A fitted model's guesses (not simulated directly).

With an ML model of the study of adsorption in HSE06 (starting from r²SCAN's structures), we obtain for the (110) surface of Y3NbN4 [Cmmm] an adsorption energy E$_{ads}$ of CO calculated with the HSE06 hybrid functional of -1.66 eV.
Calculations on a (10-14)-oriented surface of Sr$_3$SmRhO$_6$ (strontium samarium rhodium oxide) [R-3c] with an ML model of the study of adsorption in HSE06 (starting from r²SCAN's structures) yield an adsorption energy E$_{ads}$ of H at the HSE06 level of -0.89 eV.